Estimates, from a fitted model

# ML-estimated band gap [eV]; ML-estimated Debye temperature [kelvin]
SrZrSiO5 = 5.73 500
Rb₀.₀₃K₀.₉₇ScSe₂ = 2.40 270
Cs0.95Na0.05Ag2BiS3 = 1.62 150
InSeCl = 2.71 170
V₀.₀₅Ag₃P₀.₉₅O₄ = 2.35 210
Tb₂Zr₃N₆ = 1.72 510
LiZnCoO₃ = 2.06 540
Dy3AlIn2S9 = 2.40 270
Ag₆As₄S₉ = 1.92 180
Li₃N₀.₂₅O₀.₇₅ = 3.57 700
SmPS = 1.33 340
GaN₀.₈P₀.₂ = 2.63 570
rhombohedral YAl(BO₃)₂ (R3̄) = 7.34 730
CeSbS₂O = 0.97 260
Na₃AsSO₁₄.₈₅Se₀.₁₅ = 3.98 270
Al2Ag2Bi2S3Br8 = 2.01 140
NaAs₃H₄C₂S₂ = 2.37 200
FeBiSeSO = 0.60 210
Ga1.89Cu0.11Se2.8 = 1.99 240
Ge₂Sb₂Te₂Se₂.₆O₀.₄ = 0.76 190
GdHo₀.₆Er₂.₄Al₄O₁₂ = 6.97 590
Cs₂HAlCl₆ = 7.13 150
Pr(InSe₂)₃ = 0.99 200
PrLuAgS₃ = 2.06 250
Bi₀.₃₄₂₅Ge₁.₀₂₇₅Sb₀.₅₅Pt = 0.36 270
Al₀.₈₅In₀.₁₅P = 2.42 470
As₀.₃₅P₀.₆₅ = 0.24 270
CsCdGa2Br9 = 4.19 130
CsLaSnS₄ = 2.95 180
RbLuZnS₃ = 3.35 230
SiAg₂HgSe₄ = 1.55 170
Zn₀.₉Sn₀.₁S = 2.96 320